AgZnCrCl6 (P-6m2) by ML-r2SCAN+U → conduction-band effective mass 6.5 mₑ
mullite-type Al4Bi2O9, Sn_Bi defect, at the defect's most favorable μ limit by ML-r2SCAN with HSE06 band edges (remark: further charges may be stable) → defect formation enthalpy with the Fermi energy at midgap 1.52 eV
cubic RbGeI3 (110) with a tetragonal SrCu2O2 (100) overlayer by ML-r2SCAN+rVV10 with HSE06 band edges → E_v(SrCu2O2) - E_v(RbGeI3) -0.56 eV
BiGdGe26Si26 (R3m, No. 160) by ML-r2SCAN, without spin-orbit coupling, over all directions → conduction-band effective mass 0.30 mₑ
CaS4SnZn (Fdd2, No. 43), V_Ca defect, at the defect's most favorable μ limit by ML-r2SCAN+rVV10 with HSE06 band edges (remark: further charges may be stable) → defect formation enthalpy with the Fermi energy at midgap 1.42 eV
N2ScW (R-3m, No. 166) by ML-r²SCAN → resistivity ρ at 300 K 42.4 μΩ-cm
AlNaS4Zn2 (Pmn21, No. 31), S_Na defect by ML-HSE06 (remark: further charges may be stable) → ε(0/-) − E_v 1.44 eV
hexagonal CuScO2 (11-20) with a fluorite CaF2 (111) overlayer by ML-r2SCAN+rVV10 with HSE06 band edges → E_v(CaF2) - E_v(CuScO2) -4.70 eV
Fe2O12SnV2Zr2 (C2/c, No. 15) by ML-r2SCAN+U → valence-band hole effective mass 16.2 mₑ
B4Gd2NiO10 (P21/c, No. 14) by ML-HSE06 → optical permittivity ε_opt 3.54
Ga2Mo6S17SiV2 (P21, No. 4) by ML-HSE06 → ΔE_f -0.98 eV/atom
Bi6In6Na10Sb4Tl9 (P1, No. 1) by ML-r2SCAN+rVV10 → ΔE_f -0.23 eV/atom
non-crystalline Te-As-Ge (15 at.% As and 12 at.% Ge, balance Te) by ML-r²SCAN (remark: a learned potential made the glass) → ε(0) 27.7
HfRu on SiGe(001) by ML-r²SCAN → energy per unit interface area 1.05 J/m^2
Ag2CdGeS2Se2 (P1, No. 1) by ML-r²SCAN → high-frequency dielectric constant ε_∞ (r2SCAN) 7.21
Hf5Hg3 (P4/mmm, No. 123) by ML-r2SCAN, quasi-harmonic to first order → r2SCAN-calculated average linear thermal expansivity at T = 300 K 9.7 ppm/K
LiNdS2 (Pm-3m), neutral S vacancy, S-rich by ML-r2SCAN+rVV10 → E_f 3.68 eV
TiSe2/single-layer BiOCl contact by ML-r2SCAN+rVV10 → ideal work of separation (unrelaxed) 0.22 J/m^2
C2IrKO11Rb5 (P-3m1, No. 164) by ML-r²SCAN → conduction-band effective mass 10.2 mₑ
BiO4Y (P2/c, No. 13) by ML-r²SCAN (remark: without LO-TO splitting) → highest optical phonon frequency at Γ 648 cm-1
a-La0.7Lu0.3O0.91N0.39/GaN stack by ML-r2SCAN with hybrid band edges (remark: a learned potential made the glass; this method failed a lab check) → conduction band offset (barrier for electrons) 0.68 eV
BCdInO4 (Pnma, No. 62) by ML-r²SCAN → shear modulus G 51 GPa
ZnAl2O4 (Fd-3m), Al and Zn on each other's sites, charge: 0 by ML-r²SCAN → site-exchange energy for two neighboring atoms 0.87 eV
In2(Ba2O4)(SeO3)2·4H2O (P-1) by ML-HSE06 → estimated band gap 5.32 eV
C7H16AgSi11N4 (P-1, No. 2) by ML-r2SCAN+rVV10 → conduction-band effective mass 2.37 mₑ
LaO48Ru24Sm7 (F-43m, No. 216) by ML-r2SCAN+U (remark: 4f levels left out) → estimated band gap 0.13 eV
Ni5B2 (C2/c), (110) surface by ML-r²SCAN → E_surf 2.53 J/m^2
In0.125Ga0.875As0.125Sb0.875/In0.4375Al0.5625As0.4375Sb0.5625 on InAs(001) by ML-HSE06 + SOC (remark: this method failed a lab check) → E_c(In0.4375Al0.5625As0.4375Sb0.5625) - E_c(In0.125Ga0.875As0.125Sb0.875) 0.27 eV
non-crystalline Mg-Sn-O (cation ratio Mg:Sn = 76:24) by ML-r2SCAN+rVV10 (remark: a learned potential made the glass) → Young's modulus of elasticity 131 GPa
Sr2RhMn3Sn4 (P-4m2) by ML-r²SCAN → plasma frequency ω_p 2.73 eV
Ge4Ta5Y6 (P63/mmc, No. 194) by ML-r2SCAN+rVV10, quasi-harmonic to first order → r2SCAN-calculated average linear thermal expansivity at T = 300 K 8.2 ppm/K
amorphous B54La30Si16 oxynitride with 17% N by ML-r2SCAN+rVV10 (remark: a learned potential made the glass) → density 3.96 g/cm^3